Q: What does ML-HSE06 give for a (10-10)-oriented trigonal ZrTiGeO6 surface (P321, No. 150) (from the bulk band edges)?
A: The IP is 9.01 eV.

Task: estimate the ML-HSE06 result for a (0001)-oriented trigonal SrCa2As2 surface (P-3m1, No. 164) (from the bulk band edges).
Answer: IP 3.21 eV

Task: estimate the ML-r²SCAN+U+rVV10 result for a (112)-oriented tetragonal LiCdWF8 surface (I-4, No. 82) (from the bulk band edges).
Answer: IP 7.15 eV

Task: estimate the ML-r²SCAN+rVV10 result for a (10-12)-oriented hexagonal KLaTe2 surface (P63/mmc, No. 194) (from the bulk band edges).
Answer: IP 4.78 eV

Task: estimate the ML-r²SCAN+U result for the (11-20) surface of Ra3YCoO6 (R-3c) (from the bulk band edges).
Answer: IP 2.99 eV

Q: What does ML-HSE06 give for the (11-22) surface of NaSrScF6 (P-31c) (from the bulk band edges)?
A: The IP is 10.56 eV.

Task: estimate the ML-HSE06 result for a (100)-oriented tetragonal Mg3SiO5 surface (P4/nmm, No. 129) (from the bulk band edges).
Answer: IP 6.39 eV

Q: What does ML-r2SCAN give for a (31-42)-oriented rhombohedral TlRhF6 surface (R-3, No. 148) (from the bulk band edges)?
A: The IP is 8.01 eV.

Task: estimate the ML-r²SCAN+rVV10 result for a (100)-oriented orthorhombic Ga28B2MoAs27N4 surface (Pna21, No. 33) (from the bulk band edges).
Answer: IP 4.86 eV

Q: What does ML-r2SCAN give for a (100)-oriented orthorhombic NaVO3 surface (Pbcm, No. 57) (from the bulk band edges)?
A: The IP is 7.26 eV.

Task: estimate the ML-HSE06 result for a (10-14)-oriented rhombohedral TlGdTe2 surface (R-3m, No. 166) (from the bulk band edges).
Answer: IP 4.13 eV

Q: What does ML-HSE06 give for the (10-12) surface of CdNiPdF6 (P-31c) (from the bulk band edges)?
A: The IP is 8.34 eV.